Properties predicted by machine learning

[an ML model of a dielectric-dependent hybrid with spin–orbit coupling] SrZr0.5Sn0.5O3/BaTi0.25Ge0.75O3 heterostructure grown on PbSnO3(001) (remark: this method failed a lab check): CBO (BaTi0.25Ge0.75O3 relative to SrZr0.5Sn0.5O3) = -3.08 eV
[an ML model of a dielectric-dependent hybrid with spin–orbit coupling] KTaO3/KTa0.25Sb0.75O3 heterostructure grown on Ca0.5Pb0.5Sn0.5Ti0.5O3(001) (remark: this method failed a lab check): CBO (KTa0.25Sb0.75O3 relative to KTaO3) = -0.88 eV
[an ML model of a dielectric-dependent hybrid with spin–orbit coupling] Ba0.5Sr0.5HfO3/Ca0.5Pb0.5SnO3 heterostructure grown on KTaO3(001) (remark: this method failed a lab check): CBO (Ca0.5Pb0.5SnO3 relative to Ba0.5Sr0.5HfO3) = -1.41 eV
[an ML model of a dielectric-dependent hybrid with spin–orbit coupling] PbHf0.75Ti0.25O3/Y0.5Bi0.5Sc0.25In0.75O3 heterostructure grown on AgTa0.25Nb0.75O3(001) (remark: this method failed a lab check): CBO (Y0.5Bi0.5Sc0.25In0.75O3 relative to PbHf0.75Ti0.25O3) = 1.16 eV
[an ML model of a dielectric-dependent hybrid with spin–orbit coupling] PbHfO3/LaAlO3 heterostructure grown on LSAT(001) (remark: this method failed a lab check): CBO (LaAlO3 relative to PbHfO3) = 1.50 eV
[an ML model of a dielectric-dependent hybrid with spin–orbit coupling] BaSnO3/CaSnO3 heterostructure grown on NaNbO3(001) (remark: this method failed a lab check): CBO (CaSnO3 relative to BaSnO3) = 1.26 eV
[an ML model of a dielectric-dependent hybrid with spin–orbit coupling] NaTaO3/PbZr0.25Ti0.75O3 heterostructure grown on K0.5Na0.5TaO3(001) (remark: this method failed a lab check): CBO (PbZr0.25Ti0.75O3 relative to NaTaO3) = -0.52 eV
[an ML model of a dielectric-dependent hybrid with spin–orbit coupling] PbZrO3/CaTiO3 heterostructure grown on Ba0.5Pb0.5TiO3(001) (remark: this method failed a lab check): CBO (CaTiO3 relative to PbZrO3) = -0.32 eV
[an ML model of a dielectric-dependent hybrid with spin–orbit coupling] β-(Al0.625Ga0.375)2O3/β-(Al0.75Ga0.25)2O3 heterostructure grown on β-Ga2O3(001) (remark: this method failed a lab check): CBO (β-Al1.5Ga0.5O3 relative to β-Al1.25Ga0.75O3) = 0.16 eV
[an ML model of a dielectric-dependent hybrid with spin–orbit coupling] Sr0.5Pb0.5Hf0.5Sn0.5O3/Sr0.5Pb0.5HfO3 heterostructure grown on Ba0.5Sr0.5Hf0.25Sn0.75O3(001) (remark: this method failed a lab check): CBO (Sr0.5Pb0.5HfO3 relative to Sr0.5Pb0.5Hf0.5Sn0.5O3) = 0.12 eV
[an ML model of a dielectric-dependent hybrid with spin–orbit coupling] SrSnO3/LaAl0.25Sc0.75O3 heterostructure grown on SrSnO3(001) (remark: this method failed a lab check): CBO (LaAl0.25Sc0.75O3 relative to SrSnO3) = 2.57 eV
[an ML model of a dielectric-dependent hybrid with spin–orbit coupling] K0.5Na0.5Nb0.5Sb0.5O3/Ca0.5Pb0.5Sn0.5Ti0.5O3 heterostructure grown on NdGaO3(001) (remark: this method failed a lab check): CBO (Ca0.5Pb0.5Sn0.5Ti0.5O3 relative to K0.5Na0.5Nb0.5Sb0.5O3) = -0.02 eV
[an ML model of a dielectric-dependent hybrid with spin–orbit coupling] LaInO3/Y0.5Bi0.5Ga0.75Lu0.25O3 heterostructure grown on BaSn0.5Ti0.5O3(001) (remark: this method failed a lab check): CBO (Y0.5Bi0.5Ga0.75Lu0.25O3 relative to LaInO3) = -0.06 eV
[an ML model of a dielectric-dependent hybrid with spin–orbit coupling] KTa0.5Nb0.5O3/Ba0.5Pb0.5Zr0.5Ge0.5O3 heterostructure grown on KTaO3(001) (remark: this method failed a lab check): CBO (Ba0.5Pb0.5Zr0.5Ge0.5O3 relative to KTa0.5Nb0.5O3) = 1.69 eV
[an ML model of a dielectric-dependent hybrid with spin–orbit coupling] BaZrO3/BiGaO3 heterostructure grown on BaZr0.5Sn0.5O3(001) (remark: this method failed a lab check): CBO (BiGaO3 relative to BaZrO3) = -1.37 eV
[an ML model of a dielectric-dependent hybrid with spin–orbit coupling] β-Ga2O3/β-(Al0.625Ga0.375)2O3 heterostructure grown on β-Al0.5In0.25Ga1.25O3(001) (remark: this method failed a lab check): CBO (β-Al1.25Ga0.75O3 relative to β-Ga2O3) = 1.08 eV
[an ML model of a dielectric-dependent hybrid with spin–orbit coupling] LaGa0.75Lu0.25O3/YAl0.25In0.75O3 heterostructure grown on LSAT(001) (remark: this method failed a lab check): CBO (YAl0.25In0.75O3 relative to LaGa0.75Lu0.25O3) = -0.85 eV
[an ML model of a dielectric-dependent hybrid with spin–orbit coupling] Ca0.5Pb0.5Hf0.5Ti0.5O3/NaNbO3 heterostructure grown on SrZr0.25Ti0.75O3(001) (remark: this method failed a lab check): CBO (NaNbO3 relative to Ca0.5Pb0.5Hf0.5Ti0.5O3) = -1.07 eV
[an ML model of a dielectric-dependent hybrid with spin–orbit coupling] β-Al0.25In0.25Ga1.5O3/β-(Al0.75Ga0.25)2O3 heterostructure grown on β-Al0.25Ga1.75O3(001) (remark: this method failed a lab check): CBO (β-Al1.5Ga0.5O3 relative to β-Al0.25In0.25Ga1.5O3) = 1.29 eV
[an ML model of a dielectric-dependent hybrid with spin–orbit coupling] β-Al0.5In0.5GaO3/β-(Al0.25Ga0.75)2O3 heterostructure grown on β-In0.25Ga1.75O3(010) (remark: this method failed a lab check): CBO (β-Al0.5Ga1.5O3 relative to β-Al0.5In0.5GaO3) = 0.48 eV
[an ML model of a dielectric-dependent hybrid with spin–orbit coupling] β-(Al0.75In0.25)2O3/β-(In0.125Ga0.875)2O3 heterostructure grown on β-Al1.25Ga0.75O3(−201) (remark: this method failed a lab check): CBO (β-In0.25Ga1.75O3 relative to β-Al1.5In0.5O3) = -1.02 eV
[an ML model of a dielectric-dependent hybrid with spin–orbit coupling] NaTa0.25Sb0.75O3/KTa0.5Nb0.5O3 on BiAl0.75Ga0.25O3(001) (remark: this method failed a lab check): CBO (KTa0.5Nb0.5O3 relative to NaTa0.25Sb0.75O3) = -0.76 eV
[an ML model of a dielectric-dependent hybrid with spin–orbit coupling] La0.5Bi0.5ScO3/SrZr0.25Hf0.75O3 heterostructure grown on SrTiO3(001) (remark: this method failed a lab check): CBO (SrZr0.25Hf0.75O3 relative to La0.5Bi0.5ScO3) = 1.13 eV
[an ML model of a dielectric-dependent hybrid with spin–orbit coupling] AgTa0.75Nb0.25O3/YScO3 heterostructure grown on SrSnO3(001) (remark: this method failed a lab check): CBO (YScO3 relative to AgTa0.75Nb0.25O3) = 2.95 eV